Nd2TeSe (R3m), neutral Te vacancy, Te-rich | ML-r2SCAN+rVV10 | formation energy 4.41 eV
CrLaHf3Ga5 (R3m), neutral Ga vacancy, Ga-rich | ML-r2SCAN meta-GGA | formation energy 1.69 eV
GaVB (I4/mmm), neutral boron vacancy, B-rich | ML-r2SCAN meta-GGA | formation energy 1.34 eV
Ag2HgSnTe3S (Cm), neutral Sn vacancy, Sn-rich | ML-r2SCAN+rVV10 | formation energy 2.24 eV
RhY6O12 (R-3), neutral rhodium vacancy, Rh-rich | ML-r2SCAN meta-GGA | formation energy 8.08 eV
Y2GeO5 (C2/c), neutral oxygen vacancy, O-rich | ML-r2SCAN meta-GGA | formation energy 3.96 eV
Al5Co2 (P6_3/mmc), neutral aluminum vacancy, Al-rich | ML-r2SCAN meta-GGA | formation energy 2.05 eV
CaBaS2 (R-3m), neutral calcium vacancy, Ca-rich | ML-r2SCAN+rVV10 | formation energy 7.76 eV